Learned estimates of DFT results.

Calculations on SnFe₂O₄F₂ (Pnma) with ML-DFT (r2SCAN) yield a vibrational free energy (1000 K) of -222 meV/atom.
Calculations on Ca₁₂Te₉SeO₂ (P2/c) with ML-DFT (r2SCAN) yield a vibrational free energy (1000 K) of -432 meV/atom.